* bcc Nb(111) on top of hexagonal CdS(11-20): ML-r2SCAN+rVV10 with HSE06 band edges (remark: this method failed a lab check) n-type barrier height 0.03 eV